Values estimated by a neural network for possibly hypothetical materials (not calculations):

Task: estimate the ML-r2SCAN with HSE06 band edges result for YIr/InGaP2(110) (remark: this method failed a lab check).
Answer: electron barrier 0.69 eV